Calculated results with some random noise added

Task: estimate the approximate HSE06 result for the Li_Ga-Zn_Ga pair in monoclinic Ga2O3.
Answer: binding energy (positive if they attract) (Li_Ga(-2) + Zn_Ga(-1) → Li_Ga–Zn_Ga(-3)) -1.13 eV

Q: What does approximate HSE06 give for Y occupying one Al site adjacent to one Ti atom in place of a host Al atom in wurtzite AlN?
A: The fixed-charge binding energy (q = 0) is -0.13 eV.

Q: What does approximate HSE06 give for a nearest-neighbor pair of Sc in place of one Si atom and an Al atom occupying a Si site in 4H-SiC?
A: The location of ε(-1/-2) above the valence band edge is 0.76 eV.

Q: What does approximate HSE06 give for the 1NN complex of the Li-on-Ga substitution with C substituting for Ga in wurtzite GaN in P63mc?
A: The pair binding energy at total charge -1 is 1.57 eV.

Task: estimate the approximate HSE06 result for a complex of substitutional N on the O site and a single Y atom replacing Ge at nearest-neighbour separation in α-quartz GeO2 (remark: N_O–Y_Ge(+3) can rearrange into a lower defect; N_O–Y_Ge(+3) may not be converged; N_O–Y_Ge can rearrange into a lower defect; the host may rearrange around N_O–Y_Ge(+2); a lower state of N_O–Y_Ge(+3) may be missing).
Answer: E(+3/+2) − E_VBM 0.15 eV

Task: estimate the approximate HSE06 result for Mg occupying one Hf site as a nearest neighbour of one F atom in place of a host O atom in monoclinic HfO2 in P21/c.
Answer: defect-pair binding energy for F_O(+1) + Mg_Hf(-2) → F_O–Mg_Hf(-1) 1.27 eV

Q: What does approximate HSE06 give for the Cu interstitial paired with a single N atom replacing O at nearest-neighbour distance in α-Al2O3 in R-3c?
A: The binding energy of the +2 complex is 0.61 eV.

Task: estimate the approximate HSE06 result for H at an interstitial site as a nearest neighbour of the H interstitial in cubic Y2O3 in Ia-3.
Answer: binding energy (positive if they attract) (between neutral defects) 3.61 eV

Q: What does approximate HSE06 give for the Ti-on-Zr substitution and Ga at a site normally held by Zr on neighbouring sites in monoclinic ZrO2 (remark: the host may rearrange around Ga_Zr–Ti_Zr(+2); the host may rearrange around Ga_Zr(+2); the host may rearrange around Ti_Zr(+2))?
A: The complex binding energy with E_F at the host's own trapped hole's level is 0.43 eV.

Q: What does approximate HSE06 give for substitutional N on the O sublattice paired with N replacing an O atom in rhombohedral LaAlO3 in R-3c?
A: The +1/0 transition level relative to the CBM (downward) is 2.95 eV.

Task: estimate the approximate HSE06 result for a complex of a B vacancy and a missing N atom in h-BN (remark: the host may rearrange around v_B–v_N(+1)).
Answer: thermodynamic charge transition level (+1/0) from the valence band 0.22 eV

Q: What does approximate HSE06 give for Sn occupying one C site adjacent to a vacancy on the C sublattice in C in Fd-3m?
A: The position of the 0/-1 level above the VBM is 2.07 eV.